Estimated by a model fitted to DFT

ZrN(100) [Fm-3m] deposited on LaAlO3(100) [Pm-3m] | ML-r2SCAN+rVV10 (remark: this method failed a lab check: work of separation) | work of separation W_sep 1.68 J/m²